| crystal | space group | theory | intrinsic resistivity at 300 K [μΩ-cm] |
|---|---|---|---|
| Ba12AlZn3In2 | P-6m2 | ML-r²SCAN | 199 |
| La4PtIn12 | Im-3m | ML-r²SCAN | 30.6 |
| Au2Rb | P63/mmc, no. 194 | ML-r²SCAN | 29.3 |
| InWTi2 | P4/mmm, no. 123 | ML-PBEsol+SOC | 27.4 |
| SrU7Tc4N8 | I4/mmm | ML-r²SCAN | 60 |
| Sc3Mg2Ge3 | P-62m | ML-r²SCAN | 51 |
| YIn2 | Cmmm | ML-r²SCAN | 20.7 |
| Tc2V2Ti | I4/mmm, no. 139 | ML-r²SCAN | 9.0 |
| Be2Os | P63/mmc, no. 194 | ML-r²SCAN | 28.9 |
| InTi3C4 | Pm-3m, no. 221 | ML-r²SCAN | 20.4 |
| Sn2SbW9 | Pca21 | ML-r²SCAN | 30.4 |
| V2B | Fddd, no. 70 | ML-PBEsol | 25.6 |
| BaAlNb3 | Cmcm, no. 63 | ML-r²SCAN | 86 |
| LaZrIn6 | P4/mmm | ML-PBEsol | 18.6 |
| Ru3FeAl2Mn2 | P-1, no. 2 | ML-r²SCAN | 56 |
| Ta3SnO6 | R-3 | ML-PBEsol | 71 |